Machine-learning estimates, not calculations

c-indium(III) oxide, Al(In)-Cr(i) pair by ML-estimated HSE06 => E_b for neutral defects (positive means attraction) 0.4 eV
α-aluminum oxide, Hf(Al)-Y(Al) pair by ML-estimated HSE06 => E_b for (Hf(Al)–Y(Al))^{-} formed from Hf(Al)^{-} + Y(Al)^{0} (positive means attraction) 0.87 eV
3C-silicon carbide [F-43m, #216], Cl(i)-Ni(i) pair by surrogate HSE06 => E_b for Fermi level in the middle of the gap (positive means attraction) 0.69 eV
zinc-blende GaAs [F-43m], P on Ga's site next to Ti on Ga's site by surrogate HSE06 => E_b for (P(Ga)–Ti(Ga))^{2+} formed from P(Ga)^{2+} + Ti(Ga)^{0} (positive means attraction) 0.07 eV
zinc-blende indium phosphide, Be(In)-Ga(P) pair by ML-HSE06 (remark: shallow levels aren't counted) => (+/3+) CTL above the VBM 0.41 eV
diamond cubic silicon [Fd-3m, #227], complex formed by a copper interstitial defect and a vanadium interstitial defect by estimated HSE06 (remark: shallow levels aren't counted) => (0/+) CTL above the VBM 0.69 eV
monoclinic gallium(III) oxide, complex formed by a lithium interstitial defect and a vanadium interstitial defect by surrogate HSE06 (remark: shallow levels aren't counted) => (3+/4+) CTL above the VBM 1.63 eV
α-germanium, In(Ge)-Na(i) pair by ML-estimated HSE06 => E_b for (In(Ge)–Na(i))^{0} formed from In(Ge)^{-} + Na(i)^{+} (positive means attraction) 0.42 eV
ordered zinc-blende SiGe [F-43m, #216], tin diffusing interstitially, +1 charge state by ML-estimated r2SCAN => migration barrier 1.37 eV
wurtzite GaN [P63mc], N on Ga's site next to interstitial C by ML-estimated HSE06 => E_b for (N(Ga)–C(i))^{0} formed from N(Ga)^{0} + C(i)^{0} (positive means attraction) 4.05 eV
hafnon (hafnium silicate), Ga(O)-Co(i) pair by estimated HSE06 (remark: shallow levels aren't counted) => (3+/5+) CTL above the VBM 1.95 eV
C [Fd-3m], Sb migration by the interstitial mechanism, diamond-cubic, charge -1 by estimated r2SCAN => migration barrier 4.57 eV
monoclinic ZrO2 [P21/c], interstitial H next to interstitial N by ML-estimated HSE06 => E_b for (H(i)–N(i))^{4+} formed from H(i)^{+} + N(i)^{3+} (positive means attraction) -0.13 eV
w-aluminum nitride, Si(N)-Va(N) pair by surrogate HSE06 (remark: shallow levels aren't counted) => (2+/3+) CTL above the VBM 0.72 eV
HfO2 (hafnia) [Pca21, #29], Al(Hf)-Cu(Hf) pair by ML-predicted HSE06 (remark: shallow levels aren't counted) => (2-/-) CTL above the VBM 1.45 eV
h-boron nitride [P63/mmc, #194], N(B)-Ti(B) pair by ML-estimated HSE06 => E_b for (N(B)–Ti(B))^{+} formed from N(B)^{0} + Ti(B)^{+} (positive means attraction) 1.03 eV
fcc platinum [Fm-3m, #225], vacancy-assisted diffusion of substitutional arsenic on platinum sites by surrogate r2SCAN => migration barrier 0.78 eV
zinc-blende cadmium telluride [F-43m, #216], vacancy-assisted diffusion of substitutional hafnium on cadmium sites, neutral by ML-r2SCAN => migration barrier 1.35 eV
alpha-quartz SiO2 [P3221], Ca on Si's site next to a vacancy of O by ML-HSE06 => E_b for (Ca(Si)–Va(O))^{2-} formed from Ca(Si)^{2-} + Va(O)^{0} (positive means attraction) 0.92 eV
α-tin monoxide [P4/nmm, #129], Co(i)-O(i) pair by estimated HSE06 (remark: shallow levels aren't counted) => (0/2+) CTL below the CBM 0.49 eV
ZrSiO4 (zirconium silicate) [I41/amd, #141], La(Si)-Sc(Zr) pair by ML-predicted HSE06 (remark: shallow levels aren't counted) => (0/+) CTL above the VBM 0.67 eV
wurtzite beryllium oxide [P63mc, #186], platinum diffusing interstitially, +2 charge state by estimated r2SCAN => migration barrier 1.65 eV
CuAu-I ordered InGaAs2, Sc(Ga)-Ni(i) pair, modeled as an ordered alloy by surrogate HSE06 => E_b for (Sc(Ga)–Ni(i))^{0} formed from Sc(Ga)^{0} + Ni(i)^{0} (positive means attraction) 0.18 eV
rutile TiO2 [P42/mnm], Nb on Ti's site next to Sc on Ti's site by ML-predicted HSE06 => E_b for (Nb(Ti)–Sc(Ti))^{+} formed from Nb(Ti)^{+} + Sc(Ti)^{0} (positive means attraction) 0.02 eV
HfZrO4 (HZO) [Pc, #7], Ga(Zr)-Co(i) pair, modeled as an ordered alloy by ML-predicted HSE06 => E_b for (Ga(Zr)–Co(i))^{3+} formed from Ga(Zr)^{0} + Co(i)^{3+} (positive means attraction) 1.36 eV
wurtzite zinc oxide, Cl(O)-Zn(i) pair by estimated HSE06 => E_b for (Cl(O)–Zn(i))^{3+} formed from Cl(O)^{+} + Zn(i)^{2+} (positive means attraction) -1.07 eV
hexagonal lanthana, Ga(La)-H(i) pair by surrogate HSE06 (remark: shallow levels aren't counted) => (3-/-) CTL below the CBM 0.75 eV
Co [P63/mmc], Y migration by the vacancy mechanism, hcp, on Co's site, paired with a vacancy of Co by ML-estimated r2SCAN => migration barrier 1.26 eV
SnO2 [P42/mnm], W migration by the interstitial mechanism, rutile, charge +2 by ML-predicted r2SCAN => migration barrier 1.64 eV
2H-WS2 [P63/mmc], Cl on S's site next to interstitial F by ML-predicted HSE06 => E_b for neutral defects (positive means attraction) 1.88 eV
cubic gallium phosphide, In(Ga)-In(Ga) pair by ML-HSE06 => E_b for (In(Ga)–In(Ga))^{0} formed from In(Ga)^{0} + In(Ga)^{0} (positive means attraction) 0 eV
quartz-type germania, Hf(Ge)-Cr(i) pair by ML-predicted HSE06 => E_b for (Hf(Ge)–Cr(i))^{+} formed from Hf(Ge)^{0} + Cr(i)^{+} (positive means attraction) 0.32 eV